## Ba2GeSbAs [P21/m]
ML-r2SCAN+rVV10 results
modulus of rigidity: 11.8 GPa

## MgAl2SiP4 [Cm]
ML-r2SCAN results
hole effective mass: 0.71 m₀

## ZrO2–MnSi interface, interfacial oxygen 7 nm⁻²
ML-r2SCAN results
remark: a learned potential made the glass; this method failed a lab check
WF_eff: 4.40 eV

## Sr4Sc2Hf2O11 [P4/mmm]
ML-HSE06 results
estimated band gap Eg: 4.04 eV

## KTaO3/NaNbO3 on LaGaO3(001)
an ML model of a dielectric-dependent hybrid with spin–orbit coupling results
remark: this method failed a lab check
conduction-band offset (NaNbO3 minus KTaO3): -0.29 eV

## HfPa2Se [P42/n], (110) surface
ML-r2SCAN results
surface energy per unit area: 1.27 J/m^2

## NiCo3P6Te6 [R-3], (0001) surface plane
ML-r2SCAN results
work function Φ: 4.75 eV

## Na6Li3InGa2Si3Se15 [I-4]
ML-r2SCAN+rVV10 results
hole effective mass: 2.38 m₀

## EuSi2 on a Si(111) substrate, with interfacial Sn
ML-r2SCAN with HSE06 band edges results
remark: this method failed a lab check
Schottky barrier Φn: 0.51 eV

## Zr2Pt4Zn3 [Pmn21]
ML-r2SCAN results
Drude plasma frequency: 3.26 eV

## amorphous SiO2/HfO2 with an oxide layer of 50% Ba and 50% Ge
ML-r2SCAN results
remark: a learned potential made the glass; this method failed a lab check; the HfO2 is largely crystalline
ΔVT: -0.804 V

## Zr [P63/mmc], dilute Al solute
ML-r2SCAN+rVV10 results
heat of solution with respect to the pure elemental solute: -0.80 eV

## Fe3Ge on an InP(110) substrate
ML-r2SCAN results
interfacial energy γ: 1.84 J/m^2

## Ba2Ti3O8 [Pmmn], F on O's site, in the growth that favours it most
ML-r2SCAN with HSE06 band edges results
remark: further charges may be stable
defect formation energy with EF halfway between the VBM and CBM: -1.39 eV

## MgS(100) on PtS(100), lattice match 3
ML-r2SCAN+rVV10 with HSE06 band edges results
valence-band offset (MgS minus PtS): -1.56 eV

## Fm-3m LaSb(100) on P2/c ScTaO4(010)
ML-r2SCAN+rVV10 results
remark: this method failed a lab check
work of separation (WoS): 0.75 J/m^2

## HfPdSn(110) covered by ZrW2(100)
ML-r2SCAN+rVV10 results
remark: this method failed a lab check
work of separation (WoS): 3.95 J/m^2

## VO(NO3)2 [I4/mcm]
ML-PBEsol+U results
εs: 6.6

## amorphous Si47Ta40Sr13 oxide
ML-r2SCAN results
remark: a learned potential made the glass
formation energy per atom: -3.01 eV per atom

## amorphous InLuO3 on GaN
ML-r2SCAN with hybrid band edges results
remark: a learned potential made the glass; this method failed a lab check
electron barrier height: -0.63 eV

## YZn2MoO6 [Cm]
ML-r2SCAN+U results
me*: 3.5 m₀

## Y6Sc2Al12GaGe3 [P3m1]
ML-r2SCAN results
average linear thermal expansion coefficient at 300 K: 11.9 ppm/°C

## BaGeTeO6 [P-31c], (10-12) surface, from the bulk band edges
ML-r2SCAN results
E_vac − E_VBM: 7.57 eV

## HfS2(0001) on Si(100)
ML-r2SCAN+rVV10 with HSE06 band edges results
valence-band offset (HfS2 minus Si): -0.80 eV